# Machine-learning estimates (not simulated directly)

We ran ML-r²SCAN with HSE06's shift on melt-quenched amorphous Ta0.71Ti0.19Hf0.1Ox (remark: a learned potential made the glass; this method failed a lab check) and found that its estimated E_Tauc is 4.4 eV.
We ran ML-r²SCAN with HSE06's shift on melt-quenched amorphous Hf0.38Ti0.38Y0.24Ox (remark: a learned potential made the glass; this method failed a lab check) and found that its estimated E_Tauc is 4.3 eV.
When melt-quenched amorphous Zn0.42Li0.36W0.22Ox is calculated with ML-r²SCAN with HSE06's shift (remark: a learned potential made the glass; this method failed a lab check), the estimated E_Tauc is 4.1 eV.
We ran ML-r²SCAN with HSE06's shift on melt-quenched amorphous aluminum zirconium oxynitride (Al0.63Zr0.37O0.674N0.674) (remark: a learned potential made the glass; this method failed a lab check) and found that its estimated E_Tauc is 3.6 eV.
We ran ML-r²SCAN with HSE06's shift on amorphous Nb51Pb49 oxide (remark: a learned potential made the glass; this method failed a lab check) and found that its estimated E_Tauc is 3.8 eV.
When melt-quenched amorphous S0.56As0.28Si0.16 is calculated with ML-r²SCAN with HSE06's shift (remark: a learned potential made the glass; this method failed a lab check), the estimated E_Tauc is 2.2 eV.
We ran ML-r²SCAN with HSE06's shift on melt-quenched amorphous Zr0.75Al0.14Mg0.11Ox (remark: a learned potential made the glass; this method failed a lab check) and found that its estimated E_Tauc is 5.2 eV.
When melt-quenched amorphous S0.6P0.33As0.07 is calculated with ML-r²SCAN with HSE06's shift (remark: a learned potential made the glass; this method failed a lab check), the estimated E_Tauc is 2.5 eV.
We ran ML-r²SCAN with HSE06's shift on melt-quenched amorphous tin germanium oxide (Ge/(Sn+Ge) = 0.11) (remark: a learned potential made the glass; this method failed a lab check) and found that its estimated E_Tauc is 2.2 eV.
We ran ML-r²SCAN with HSE06's shift on melt-quenched amorphous Si0.45Ge0.3B0.25Ox (remark: a learned potential made the glass; this method failed a lab check) and found that its estimated E_Tauc is 6.1 eV.
When melt-quenched amorphous scandium boron oxide (B/(Sc+B) = 0.13) is calculated with ML-r²SCAN with HSE06's shift (remark: a learned potential made the glass; this method failed a lab check), the estimated E_Tauc is 5.5 eV.
We ran ML-r²SCAN with HSE06's shift on melt-quenched amorphous zinc aluminum oxynitride (Zn0.52Al0.48O0.569N0.447) (remark: a learned potential made the glass; this method failed a lab check) and found that its estimated E_Tauc is 2.8 eV.
When melt-quenched amorphous Si0.78Zr0.15B0.07Ox is calculated with ML-r²SCAN with HSE06's shift (remark: a learned potential made the glass; this method failed a lab check), the estimated E_Tauc is 6.1 eV.
When melt-quenched amorphous Te0.58Y0.3Ta0.12Ox is calculated with ML-r²SCAN with HSE06's shift (remark: a learned potential made the glass; this method failed a lab check), the estimated E_Tauc is 3.9 eV.
When melt-quenched amorphous silicon boron zirconium oxynitride (Si0.8B0.15Zr0.05O1.65N0.183) is calculated with ML-r²SCAN with HSE06's shift (remark: a learned potential made the glass; this method failed a lab check), the estimated E_Tauc is 5.5 eV.
When amorphous Te57Al36La7 oxide is calculated with ML-r²SCAN with HSE06's shift (remark: a learned potential made the glass; this method failed a lab check), the estimated E_Tauc is 3.9 eV.
We ran ML-r²SCAN with HSE06's shift on melt-quenched amorphous silicon aluminum phosphorus oxynitride (Si0.77Al0.15P0.08O0.712N0.836) (remark: a learned potential made the glass; this method failed a lab check) and found that its estimated E_Tauc is 5.1 eV.
When amorphous P8Sb14Sn78 is calculated with ML-r²SCAN with HSE06's shift (remark: a learned potential made the glass; this method failed a lab check), the estimated E_Tauc is 0.3 eV.
We ran ML-r²SCAN with HSE06's shift on amorphous Zr55Hf40Ni5 oxide (remark: a learned potential made the glass; this method failed a lab check) and found that its estimated E_Tauc is 5.0 eV.
We ran ML-r²SCAN with HSE06's shift on melt-quenched amorphous hafnium silicon aluminum oxynitride (Hf0.75Si0.16Al0.09O1.676N0.186) (remark: a learned potential made the glass; this method failed a lab check) and found that its estimated E_Tauc is 4.6 eV.
When melt-quenched amorphous Al0.66P0.27Na0.07Ox is calculated with ML-r²SCAN with HSE06's shift (remark: a learned potential made the glass; this method failed a lab check), the estimated E_Tauc is 6.4 eV.
We ran ML-r²SCAN with HSE06's shift on melt-quenched amorphous Si0.55La0.31Ti0.14Ox (remark: a learned potential made the glass; this method failed a lab check) and found that its estimated E_Tauc is 4.6 eV.
We ran ML-r²SCAN with HSE06's shift on melt-quenched amorphous Zr0.49Hf0.29Al0.16Si0.06Ox (remark: a learned potential made the glass; this method failed a lab check) and found that its estimated E_Tauc is 5.3 eV.
When amorphous Si90Ir10 oxynitride with 87% N is calculated with ML-r²SCAN with HSE06's shift (remark: a learned potential made the glass; this method failed a lab check), the estimated E_Tauc is 3.9 eV.